Within ML-DFT-r2SCAN, CaIrZn$_{3}$ [P4/nmm] is found to have an inverse volume compressibility of 79 GPa.
Within ML-DFT-r2SCAN, Mo$_{3}$Fe$_{2}$Si$_{3}$ [Cmcm] is found to have an inverse volume compressibility of 226 GPa.
Within ML-r²SCAN+rVV10, Ca$_{5}$Hf$_{2}$Au$_{5}$S$_{10}$ [Pmmm] is found to have an inverse volume compressibility of 60 GPa.
Within ML-DFT-r2SCAN, Sc$_{4}$Sn$_{5}$Si$_{2}$ [P2/m] is found to have an inverse volume compressibility of 74 GPa.
Within ML-DFT-r2SCAN, Tm$_{9}$Al$_{24}$Zn$_{9}$Ni$_{10}$Pd$_{6}$ [Imm2] is found to have an inverse volume compressibility of 119 GPa.
Within ML-r²SCAN+rVV10, SrInBi [Pnma] is found to have an inverse volume compressibility of 33 GPa.
Ti$_{3}$Ga$_{2}$Ni$_{3}$P [P2$_{1}$] was studied in ML-DFT-r2SCAN, where its inverse volume compressibility equals 172 GPa.
Within ML-DFT-r2SCAN, Mg4Al4Bi2IrPd5 [P-4m2] is found to have an inverse volume compressibility of 101 GPa.